ML estimates for possibly hypothetical materials (not simulated directly).

crystal; functional; remark; result
In0.3125Al0.6875As0.8125Sb0.1875/In0.0625Al0.9375As on In0.25Ga0.75As(001); ML-HSE06+SOC; this method failed a lab check; VBO (In0.3125Al0.6875As0.8125Sb0.1875 − In0.0625Al0.9375As) 0.49 eV
In0.5Al0.5As0.75Sb0.25/Zn0.6875Mg0.3125S0.5625Se0.4375 on MgS0.6875Se0.3125(001); ML-HSE06+SOC; this method failed a lab check; VBO (In0.5Al0.5As0.75Sb0.25 − Zn0.6875Mg0.3125S0.5625Se0.4375) 1.70 eV
In0.0625Al0.9375As/GaAs0.625Sb0.375 on Zn0.875Cd0.125Se(001); ML-HSE06+SOC; this method failed a lab check; VBO (In0.0625Al0.9375As − GaAs0.625Sb0.375) -1.05 eV
AlAs/Al0.1875Ga0.8125As0.875P0.125 interface, coherently strained to (001)-oriented Si0.375Ge0.625; ML-HSE06+SOC; this method failed a lab check; VBO (AlAs − Al0.1875Ga0.8125As0.875P0.125) -0.40 eV